Properties predicted by machine learning for materials that may not exist (not simulated directly).

[ML-r²SCAN with HSE06 band edges] Ti2Ga/GaSb(001) Schottky junction (remark: this method failed a lab check): φ_Bn = 0.44 eV
[ML-r²SCAN with HSE06 band edges] NbRh3/4H-SiC(000-1) Schottky junction (remark: this method failed a lab check): φ_Bn = 1.18 eV
[ML-r²SCAN with HSE06 band edges] Ni3Si/InAlAs2(110) Schottky junction (remark: this method failed a lab check): φ_Bn = 0.45 eV
[ML-r²SCAN with HSE06 band edges] Nb3Au on GaN(0001) (remark: this method failed a lab check): φ_Bn = 0.55 eV
[ML-r²SCAN with HSE06 band edges] ZrNi2Si2/N-terminated diamond(001) Schottky junction (remark: this method failed a lab check): φ_Bn = 3.26 eV
[ML-r²SCAN with HSE06 band edges] TiCu2Al/GaN(10-10) Schottky junction (remark: this method failed a lab check): φ_Bn = 0.66 eV
[ML-r²SCAN with HSE06 band edges] ZrAg/ZnSe(110) Schottky junction (remark: this method failed a lab check): φ_Bn = 0.61 eV
[ML-r²SCAN with HSE06 band edges] FeB4/Si(001) Schottky junction, with Ir segregation (remark: this method failed a lab check): φ_Bn = 0.58 eV
[ML-r²SCAN with HSE06 band edges] TiGa3/AlGaAs2(001) Schottky junction (remark: this method failed a lab check): φ_Bn = 0.84 eV
[ML-r²SCAN with HSE06 band edges] Ti3Ir/CdZnTe2(001) Schottky junction (remark: this method failed a lab check): φ_Bn = 0.74 eV
[ML-r²SCAN with HSE06 band edges] Nb5Si3/InP(001) Schottky junction (remark: this method failed a lab check): φ_Bn = 0.37 eV
[ML-r²SCAN with HSE06 band edges] PdTe2/AlGaN2(0001) Schottky junction (remark: this method failed a lab check): φ_Bn = 1.14 eV
[ML-r²SCAN with HSE06 band edges] SrGe/β-Ga2O3(100) Schottky junction (remark: this method failed a lab check): φ_Bn = -0.06 eV
[ML-r²SCAN with HSE06 band edges] La3Te4 on AlGaN2(0001) (remark: this method failed a lab check): φ_Bn = 0.56 eV
[ML-r²SCAN with HSE06 band edges] TiS/ZnO(10-10) Schottky junction (remark: this method failed a lab check): φ_Bn = -0.21 eV
[ML-r²SCAN with HSE06 band edges] Ti2In5/6H-SiC(000-1) Schottky junction (remark: this method failed a lab check): φ_Bn = 1.48 eV